Ge2OF4 (Cc) by ML-r2SCAN+rVV10 -> B0 18.7 GPa
orthorhombic EuMnN₃ (I222) by ML-r2SCAN+U -> B0 91 GPa